Estimated by a model fitted to DFT

wurtzite ZnO, complex of one Al atom in place of a host Zn atom and the F_i defect at nearest-neighbour separation / surrogate HSE06 (remark: shallow levels aren't counted) / energy of the +1/0 transition above the valence band top 0.07 eV
cuprite Cu2O, Si on O's site next to interstitial Mn / ML-estimated HSE06 (remark: shallow levels aren't counted) / E(+2/+1) − E_VBM 0.94 eV
cubic GaAs, nearest-neighbour pair of Nb at a site normally held by Ga and Al at a site normally held by Ga / estimated HSE06 (remark: shallow levels aren't counted) / +1/0 level, VBM-referenced 0.7 eV
polar orthorhombic HfO2, interstitial K next to interstitial O / surrogate HSE06 (remark: shallow levels aren't counted) / +1/-1 thermodynamic level (from VBM) 2.07 eV
hafnon, HfSiO4, Ni_Si-Te_O pair / estimated HSE06 (remark: shallow levels aren't counted) / transition level above valence band (0/-1) 3.33 eV
zinc-blende ZnS [F-43m], Be interstitial beside Mn at a Zn site / ML-HSE06 (remark: shallow levels aren't counted) / location of ε(+1/0) above the valence band edge 3.36 eV
CuAu-I ordered InGaAs2 [P-4m2], nearest-neighbor pair of a niobium atom occupying an indium site and a B_Ga substitution, an ordered alloy / ML-HSE06 (remark: shallow levels aren't counted) / +2/0 thermodynamic level (from VBM) 0.29 eV
β-SiC, complex of a Be_Si substitution and interstitial lithium / ML-HSE06 (remark: shallow levels aren't counted) / 0/-1 level relative to the VBM 0.56 eV
InGaZnO4 [P2/m], La substituting for Ga paired with an In vacancy, an ordered alloy / ML-estimated HSE06 (remark: shallow levels aren't counted) / transition level for 0/-1 relative to the VBM 1.47 eV
diamond-cubic Ge, N atom occupying a Ge site paired with a F interstitial / ML-estimated HSE06 (remark: shallow levels aren't counted) / (0/-2) level measured from the valence band maximum 0.75 eV
2H-WSe2, S atom occupying a Se site beside a Ga atom occupying a W site / surrogate HSE06 (remark: shallow levels aren't counted) / transition level above valence band (+1/0) 0.03 eV
Si2N2O [Cmc21], single As atom replacing O paired with Cd substituting for Si at nearest-neighbour distance / surrogate HSE06 (remark: shallow levels aren't counted) / +2/+1 level, VBM-referenced 1.09 eV
zinc-blende GaP, interstitial Cr next to interstitial Li / ML-predicted HSE06 (remark: shallow levels aren't counted) / transition level above valence band (+2/+1) 0.92 eV
α-quartz SiO2, Sc_Si substitutional defect and an empty Si lattice site side by side / estimated HSE06 (remark: shallow levels aren't counted) / -3/-5 level, VBM-referenced 6.27 eV
diamond cubic Si [Fd-3m], C on Si's site next to interstitial vanadium (V, which isn't a vacancy) / ML-HSE06 (remark: shallow levels aren't counted) / transition level above valence band (+1/0) 0.79 eV
anatase TiO2, Al-on-Ti substitution as a nearest neighbour of Co at an interstitial site / ML-HSE06 (remark: shallow levels aren't counted) / +1/0 level, VBM-referenced 2.98 eV
monoclinic ZrO2, first-neighbour pair formed by a single Ag atom replacing Zr and an extra Co atom between lattice sites / ML-HSE06 (remark: shallow levels aren't counted) / +3/+2 level relative to the VBM 0.22 eV
wurtzite GaN, Mn substituting for Ga beside K at a Ga site / surrogate HSE06 (remark: shallow levels aren't counted) / thermodynamic charge transition level (+1/0) from the valence band 0.68 eV
β-Ga2O3, Se on O's site next to interstitial Ga / ML-predicted HSE06 (remark: shallow levels aren't counted) / transition level for +5/+3 relative to the VBM 0.71 eV
theta-Al2O3, I at an O site next to substitutional Sn on the Al sublattice / surrogate HSE06 (remark: shallow levels aren't counted) / (+2/0) level measured from the valence band maximum 4.22 eV
β-Si3N4, C at a Si site paired with C on the Si site / surrogate HSE06 (remark: shallow levels aren't counted) / -2/-4 thermodynamic level (from VBM) 4.86 eV
zinc-blende InP, Ga at a site normally held by P directly beside substitutional Si on the In site / estimated HSE06 (remark: shallow levels aren't counted) / energy of the +2/+1 transition above the valence band top 0.16 eV
h-BN [P63/mmc], Zn on B's site next to Zr on B's site / ML-estimated HSE06 (remark: shallow levels aren't counted) / position of the +1/0 level above the VBM 0.93 eV
wurtzite AlN [P63mc], O_N-Na_i pair / surrogate HSE06 (remark: shallow levels aren't counted) / +2/0 level, VBM-referenced 4.11 eV